Estimates, from a fitted model

# ML-estimated fundamental band gap [eV]; ML-estimated formation enthalpy [eV/at.]; ML-estimated shear modulus G [GPa]; ML-estimated atomic volume [Å³]
Er2Tb2Ho2Ge6Se21 (C2/m): 1.6 -1.12 21 26.0
Li2BeSnO4: 4.8 -2.37 61 9.75
CuAgHgGeSe4: 0.77 -0.26 19 24.3
Ca0.2Hg0.8O: 2.4 -1.06 19 15.95
Be2PbO4: 2.8 -2.15 75 10.08
CsP2O6: 7.5 -2.45 16 16.65
Al0.1Cd0.88Sb0.12Te0.9: 1.3 -0.47 15 33.0
LiNb0.23Ta0.77O3: 4.1 -2.91 77 10.58
Sr2CoSbO6: 2.1 -2.36 66 12.24
Hg0.95Tl0.05O: 2.2 -0.49 15 16.21
Ca0.8Ba0.2PbO3: 2.1 -1.98 58 14.02
Bi0.84Sb1.16YO4Cl: 2.3 -2.22 39 16.19
SnFe2Te4: 0.23 -0.21 16 26.1
Sn0.2Te0.35Pb0.8Se0.65: 0.08 -0.43 25 30.0
Cu0.837Ag0.093Cd2.15In0.93Se4: 1.1 -0.60 17 26.4
SrMn0.9Ni0.1Ge2O6: 3.3 -2.31 45 13.09